Within ML-HSE06, monoclinic MnCd(AsO4)2 [No. 11] is found to have a predicted minimum direct energy gap of 3.03 eV. Cu2Sc3CrO8 [R-3m] was studied in ML-r2SCAN, where its predicted minimum direct energy gap equals 0.65 eV.